{"compound": "Bi8ZnTe4Se3", "space_group": "No. 156", "method": "ML-r2SCAN+rVV10", "C13 [GPa]": 21}
{"compound": "CaRu2Ge2B", "space_group": "P4/mmm", "method": "ML-DFT-r2SCAN", "C13 [GPa]": 56}
{"compound": "Sc2AlRh5Ge2", "space_group": "No. 127", "method": "ML-DFT-r2SCAN", "C13 [GPa]": 135}
{"compound": "ordered Zr2Al0.75In0.25Rh2", "space_group": "No. 123", "method": "ML-DFT-r2SCAN", "C13 [GPa]": 131}